CsKMnTe2 [C2/c] by ML-HSE06+D3 => formation energy -1.1 eV/atom
Mn3Te2Se4 [P3m1] by ML-HSE06 => estimated band gap 0.0 eV
ThNBr (thorium nitride bromide) [R-3m], T = 300 K by ML-r2SCAN => isotopically pure lattice thermal conductivity 10 W/(m K)
Li6Sr3Nb2O11 [Pmma] by ML-r2SCAN => electron effective mass 2.0 m_e
Er0.6Ta0.4Te1.9/1L MoS2 insulator-semiconductor interface by ML-r2SCAN with hybrid band edges (remark: a learned potential made the glass; this method failed a lab check; 4f levels left out) => electron barrier 1.5 eV
amorphous Ta2O5–WO3–SiO2 (29.9 mol% Ta2O5, 44.2 mol% WO3, 26 mol% SiO2) by ML-r2SCAN+rVV10 (remark: a learned potential made the glass) => Young's modulus 57 GPa
Ti3Si2 [R-3], (01-18) surface plane by ML-PBEsol => work function 4.0 eV
CdAl2Te4 [I-4] by ML-HSE06 => electronic permittivity 7.0
MoRh3 on top of 3C-SiC(110) by ML-r2SCAN with HSE06 band edges (remark: this method failed a lab check) => electron barrier 0.7 eV
Rh(001)/W2C(111) (ζ-Fe2N structure) by ML-r2SCAN+rVV10 (remark: this method failed a lab check) => work of separation 4.7 J/m²
SiO2 with a Pt3Ni overlayer by ML-r2SCAN (remark: a learned potential made the glass) => unrelaxed work of separation 0.5 J/m²
amorphous Ge63Ba17Sn15Ga5 by ML-r2SCAN+rVV10 (remark: a learned potential made the glass) => Young's modulus 52 GPa
Sc2SbSe [P63/mmc] by ML-r2SCAN+rVV10 => estimated band gap 0.0 eV
amorphous Se65As35 by an ML model of a learned potential => density 4.2 g/cm³
film of SrO(100) [Fm-3m] on AgAlTe2(101) [I-42d] by ML-r2SCAN+rVV10 with HSE06 band edges => valence offset (film less substrate) -1.2 eV
Tb3PSe2 [Immm], (001) surface by ML-RPBE => adsorption energy of H by RPBE 0.2 eV
Co71B19Ti10 glass by ML-r2SCAN (remark: a learned potential made the glass; the modulus is about 15% above a fully relaxed glass's) => Young's modulus 177 GPa
Cu4MgO5 [I4/m] by ML-r2SCAN+rVV10 => shear modulus 64 GPa
NaKZrS3 [Cmcm] by ML-HSE06 => electronic permittivity 4.6
K3RbP4O8 [C2/c] by ML-r2SCAN => formation energy -2.0 eV/atom
amorphous SiO2–Al2O3–ZnO (77.3 mol% SiO2, 13.6 mol% Al2O3, 9.1 mol% ZnO) by ML-r2SCAN (remark: a learned potential made the glass) => static dielectric constant 4.9
ordered Al0.8Ga0.2F3 [R32] by ML-r2SCAN => formation energy -3.6 eV/atom
monolayer TiS3 on TiTe2 by ML-r2SCAN+rVV10 => unrelaxed work of separation 0.3 J/m²
monolayer SnSe on Pd(100) by ML-r2SCAN+rVV10 => unrelaxed work of separation 2.5 J/m²
double perovskite Sr2MgUO6, (111) surface plane by ML-r2SCAN => surface energy 1.1 J/m2
BaThInP3 [Cmcm] by ML-r2SCAN+rVV10 => hole mass 0.8 m_e
La16Ga16O47Te [Imm2] by ML-HSE06 => estimated band gap 3.2 eV
CeNpO2Te [I4mm] by ML-r2SCAN => electronic permittivity 7.2
LaRuRhSi2 [I-4m2], (001) surface plane by ML-r2SCAN => work function 1.9 eV
amorphous Si47Te28Se16Sb9 by ML-r2SCAN+rVV10 (remark: a learned potential made the glass) => density 4.0 g/cm³
Ga2Mo3O12 (gallium molybdate) [Pbcn], (010) surface plane, from the bulk band edges by ML-HSE06 => ionization potential 11.0 eV
Lu4Hf3SiO14 [C2/m] by ML-HSE06, on the structure from r2SCAN => electronic permittivity 3.8